Values estimated by a neural network for real and hypothetical materials (not first-principles results)

At the ML-r2SCAN+U level, monoclinic Cu2O5Sn [C2/m, monoclinic] shows a heat of formation of -0.93 eV/atom.